Surrogate-model predictions

wurtzite ZnO, one Cu atom in an interstitial position paired with an extra Be atom between lattice sites at nearest-neighbour distance
functional: ML-HSE06
binding energy (positive if they attract) (Be_i(+2) + Cu_i(+1) → Be_i–Cu_i(+3)): -0.78 eV

Si-I, P substituting for Si beside C replacing a Si atom
functional: estimated HSE06
binding energy for all-neutral constituents: -0.09 eV

zinc-blende SiGe [F-43m], aluminum replacing a germanium atom paired with a V_Si vacancy, an ordered alloy
functional: estimated HSE06
E_B (neutral): 1.14 eV

4H-SiC, nearest-neighbour configuration of the Te-on-C substitution and substitutional Au on the C site
functional: ML-HSE06
binding energy associated with Au_C(-1) + Te_C(+2) → Au_C–Te_C(+1): 1.27 eV